Estimates for ideal, clean interfaces

formula; method; remark; work of separation [J/m²]
cubic PtSn2(110)/monoclinic HfS3(001) interface; ML-r²SCAN+rVV10; this method failed a lab check: work of separation; 0.42
cubic YPt3(111)/cubic LaB6(111) interface; ML-r²SCAN+rVV10; -; 3.91
cubic C(100)/cubic AlAs(100) interface; ML-r²SCAN+rVV10; -; 2.76
antiferroelectric PbZrO3(100)/cubic GeTe(110) interface; ML-r²SCAN+rVV10; -; 0.55